Estimates, from a fitted model

For each compound: ML-estimated lattice constant a [Å]; ML-estimated fusion temperature [K]; ML-estimated Debye temperature [kelvin]; ML-estimated heat of formation [eV atom⁻¹]; ML-estimated room-temperature thermal conductivity [W/(m K)]
CsFeS2O7 (R-3m) | 6.56, 1000, 321, -1.8, 2.11
tetragonal Ti$_2$AlPd$_2$ (#136) | 6.41, 1600, 327, -0.65, 11.6
tetragonal Fe$_{1.5}$Co$_{0.5}$B (#140) | 5.438, 1700, 612, -0.26, 21.3
La5Fe4P4 (I4/mcm) | 5.732, 1700, 290, -1.0, 2.61
tetragonal Ba$_2$NiO$_2$Cu$_{1.57}$Cd$_{0.38}$Se$_2$ (#139) | 4.114, 1400, 226, -1.5, 1.30
CeCo2.94Fe0.06B2 (P6/mmm) | 5.271, 1900, 535, -0.48, 22.8
tetragonal Sr$_2$Hf(SiO$_4$)$_2$ (#100) | 8.44, 2100, 454, -3.5, 1.91
tetragonal Zn$_2$GaAgTe$_4$ (#121) | 6.101, 1200, 203, -0.44, 2.22